ML-HSE06 + SOC gives CdS0.6875Te0.3125/Al0.3125Ga0.6875As0.625Sb0.375 on GaSb(001) (remark: this method failed a lab check) a valence band offset of the first layer with respect to the second layer of -0.9 eV.
ML-HSE06 + SOC gives In0.8125Ga0.1875As/In0.75Al0.25Sb (substrate: In0.375Al0.625Sb(001)) (remark: this method failed a lab check) a valence band offset of the first layer with respect to the second layer of -0.3 eV.
ML-HSE06 + SOC gives GaAs0.875P0.125/InAs0.5625P0.4375 (substrate: InAs(001)) (remark: this method failed a lab check) a valence band offset of the first layer with respect to the second layer of 0.4 eV.
ML-HSE06 + SOC predicts that In0.5625Ga0.4375As0.3125P0.6875/In0.8125Ga0.1875P (substrate: GaAs(001)) (remark: this method failed a lab check) has a valence band offset of the first layer with respect to the second layer of 0.1 eV.
ML-HSE06 + SOC gives In0.3125Ga0.6875As0.6875P0.3125/AlAs (substrate: InP(110)) (remark: this method failed a lab check) a valence band offset of the first layer with respect to the second layer of 0.4 eV.
ML-HSE06 + SOC gives Ge0.90625Sn0.09375/Al0.375Ga0.625As0.625Sb0.375 (substrate: Si0.3125Ge0.6875(110)) (remark: this method failed a lab check) a valence band offset of the first layer with respect to the second layer of 0.5 eV.
ML-HSE06 + SOC predicts that Si0.0625Ge0.9375/AlP (substrate: AlAs(001)) (remark: this method failed a lab check) has a valence band offset of the first layer with respect to the second layer of 1.5 eV.
ML-HSE06 + SOC gives In0.3125Al0.125Ga0.5625P0.4375Sb0.5625/In0.0625Al0.9375As (substrate: GaAs(001)) (remark: this method failed a lab check) a valence band offset of the first layer with respect to the second layer of 1.1 eV.